Estimates for ideal, clean interfaces

At the ML-predicted r2SCAN+rVV10 level, an Al(001) coating on Mo2C(101) (remark: this method has passed no lab check, and failed one on pairs that react) shows a W_sep of 3.74 J m-2.
According to ML-predicted r2SCAN+rVV10, Fd-3m Gd2Ti2O7(110) on Pm-3m TlBr(110) has a W_sep of 0.52 J m-2.